ML-HSE06 + spin-orbit coupling predicts that the Ge–Hg0.5Mg0.5S0.5625Se0.4375 heterointerface on a (001) In0.375Al0.625As substrate (remark: this method failed a lab check) has a hole barrier from the first layer into the second of 1.59 eV. ML-HSE06 + spin-orbit coupling gives the In0.125Ga0.875As0.1875Sb0.8125–Al0.875Ga0.125As0.1875Sb0.8125 heterointerface on a (001) GaSb substrate (remark: this method failed a lab check) a hole barrier from the first layer into the second of 0.41 eV. ML-HSE06 + spin-orbit coupling gives the GaAs0.875Sb0.125–MgS0.625Te0.375 heterointerface on a (001) InAs0.25P0.75 substrate (remark: this method failed a lab check) a hole barrier from the first layer into the second of 1.23 eV. ML-HSE06 + spin-orbit coupling gives Si0.125Ge0.875/Zn0.875Cd0.125Se0.9375Te0.0625 on Si0.25Ge0.75(001) (remark: this method failed a lab check) a hole barrier from the first layer into the second of 1.20 eV. ML-HSE06 + spin-orbit coupling gives the In0.4375Ga0.5625As0.9375Sb0.0625–In0.75Al0.25As0.125P0.875 heterointerface on a (001) InAs substrate (remark: this method failed a lab check) a hole barrier from the first layer into the second of 0.46 eV. ML-HSE06 + spin-orbit coupling gives GaAs/Al0.375Ga0.625As0.75Sb0.25 on GaAs(001) (remark: this method failed a lab check) a hole barrier from the first layer into the second of -0.21 eV. ML-HSE06 + spin-orbit coupling gives the Al0.625Ga0.375P–GaAs heterointerface on a (110) Al0.4375Ga0.5625P substrate (remark: this method failed a lab check) a hole barrier from the first layer into the second of -1.14 eV. ML-HSE06 + spin-orbit coupling gives the In0.5625Ga0.4375As–InSb heterointerface on a (001) GaSb substrate (remark: this method failed a lab check) a hole barrier from the first layer into the second of -0.74 eV. ML-HSE06 + spin-orbit coupling gives the Si0.5Ge0.5–Si0.125Ge0.875 heterointerface on a (001) Si substrate (remark: this method failed a lab check) a hole barrier from the first layer into the second of -0.41 eV. ML-HSE06 + spin-orbit coupling predicts that the Hg0.5625Zn0.4375S–Si0.5Ge0.5 heterointerface on a (001) GaAs substrate (remark: this method failed a lab check) has a hole barrier from the first layer into the second of -1.05 eV. ML-HSE06 + spin-orbit coupling predicts that the Al0.25Ga0.75As–Al0.8125Ga0.1875As0.125P0.875 heterointerface on a (110) GaAs0.19P0.81 substrate (remark: this method failed a lab check) has a hole barrier from the first layer into the second of 0.98 eV. ML-HSE06 + spin-orbit coupling gives Si0.3125Ge0.6875/Si0.1875Ge0.6875Sn0.125 on GaAs(110) (remark: this method failed a lab check) a hole barrier from the first layer into the second of -0.31 eV. ML-HSE06 + spin-orbit coupling gives the In0.9375Ga0.0625As0.8125Sb0.1875–ZnS0.375Te0.625 heterointerface on a (110) GaSb substrate (remark: this method failed a lab check) a hole barrier from the first layer into the second of 0.41 eV. ML-HSE06 + spin-orbit coupling gives the InAs–Hg0.0625Cd0.9375S0.8125Se0.0625Te0.125 heterointerface on a (001) InP substrate (remark: this method failed a lab check) a hole barrier from the first layer into the second of 0.96 eV. ML-HSE06 + spin-orbit coupling gives the Hg0.3125Mg0.6875Se–InP heterointerface on a (001) InP substrate (remark: this method failed a lab check) a hole barrier from the first layer into the second of -0.54 eV. ML-HSE06 + spin-orbit coupling gives the GaSb–In0.6875Al0.3125As0.5P0.5 heterointerface on a (110) Ge substrate (remark: this method failed a lab check) a hole barrier from the first layer into the second of 1.32 eV. ML-HSE06 + spin-orbit coupling predicts that the GaP0.3125Sb0.6875–In0.375Al0.5625Ga0.0625As heterointerface on a (001) Ge substrate (remark: this method failed a lab check) has a hole barrier from the first layer into the second of 0.92 eV. ML-HSE06 + spin-orbit coupling gives the AlP–In0.125Al0.6875Ga0.1875P heterointerface on a (110) GaP substrate (remark: this method failed a lab check) a hole barrier from the first layer into the second of -0.28 eV. ML-HSE06 + spin-orbit coupling gives the In0.25Ga0.75As0.6875Sb0.3125–Hg0.5Zn0.5Se heterointerface on a (110) InP substrate (remark: this method failed a lab check) a hole barrier from the first layer into the second of 0.79 eV. ML-HSE06 + spin-orbit coupling predicts that the AlP0.1875Sb0.8125–Al0.6875Ga0.3125As0.4375Sb0.5625 heterointerface on a (001) In0.49Ga0.51As substrate (remark: this method failed a lab check) has a hole barrier from the first layer into the second of 0.07 eV. ML-HSE06 + spin-orbit coupling predicts that Al0.375Ga0.625Sb/In0.4375Al0.5625P0.625Sb0.375 on GaAs0.125Sb0.875(001) (remark: this method failed a lab check) has a hole barrier from the first layer into the second of 0.49 eV. ML-HSE06 + spin-orbit coupling predicts that the In0.8125Ga0.1875As–Zn0.3125Mg0.6875S0.0625Se0.9375 heterointerface on a (001) InP substrate (remark: this method failed a lab check) has a hole barrier from the first layer into the second of 1.55 eV. ML-HSE06 + spin-orbit coupling gives the In0.0625Al0.875Ga0.0625Sb–In0.25Al0.75As heterointerface on a (001) In0.25Al0.75As substrate (remark: this method failed a lab check) a hole barrier from the first layer into the second of 1.09 eV. ML-HSE06 + spin-orbit coupling predicts that the In0.625Ga0.375As–AlAs heterointerface on a (001) InAs substrate (remark: this method failed a lab check) has a hole barrier from the first layer into the second of 0.31 eV. ML-HSE06 + spin-orbit coupling predicts that In0.75Al0.1875Ga0.0625As/InAs0.1875P0.8125 on GaSb(001) (remark: this method failed a lab check) has a hole barrier from the first layer into the second of 0.16 eV. ML-HSE06 + spin-orbit coupling predicts that In0.875Ga0.125As/In0.375Ga0.625As0.625P0.375 on InP(001) (remark: this method failed a lab check) has a hole barrier from the first layer into the second of 0.14 eV. ML-HSE06 + spin-orbit coupling gives Zn0.4375Cd0.5625Se/In0.25Al0.75As0.1875Sb0.8125 on InP(001) (remark: this method failed a lab check) a hole barrier from the first layer into the second of -1.40 eV. ML-HSE06 + spin-orbit coupling gives the In0.125Ga0.875As0.8125Sb0.1875–In0.6875Ga0.3125As heterointerface on a (110) In0.277Al0.723As substrate (remark: this method failed a lab check) a hole barrier from the first layer into the second of 0.04 eV. ML-HSE06 + spin-orbit coupling predicts that the GaAs0.3125P0.6875–In0.0625Al0.9375As0.4375Sb0.5625 heterointerface on a (001) Hg0.625Cd0.375S substrate (remark: this method failed a lab check) has a hole barrier from the first layer into the second of 0.00 eV. ML-HSE06 + spin-orbit coupling predicts that the GaAs0.875P0.125–Ge0.9375Sn0.0625 heterointerface on a (001) In0.75Al0.25As substrate (remark: this method failed a lab check) has a hole barrier from the first layer into the second of -0.47 eV. ML-HSE06 + spin-orbit coupling gives the In0.5625Al0.4375As0.125P0.875–Si0.59375Ge0.40625 heterointerface on a (110) Ge substrate (remark: this method failed a lab check) a hole barrier from the first layer into the second of -0.70 eV. ML-HSE06 + spin-orbit coupling gives the InAs–In0.375Al0.3125Ga0.3125As heterointerface on a (001) InP substrate (remark: this method failed a lab check) a hole barrier from the first layer into the second of 0.26 eV.